Predictions of a model fitted to DFT:

With ML-DFT (r2SCAN), we obtain for Sr2InHO3 (I4mm, tetragonal) a mean electron effective mass of 0.4 m_e.
Calculations on Ba2MnSi2O7H (P4bm) with ML-r²SCAN+U yield a mean electron effective mass of 2.0 m_e.
With ML-r²SCAN+rVV10, we obtain for Rb4ZrPS5 (P2, monoclinic) a mean electron effective mass of 3 m_e.
With ML-r²SCAN+rVV10, we obtain for Rb3CeSc2S6 (C2/m, monoclinic) a mean electron effective mass of 0.8 m_e.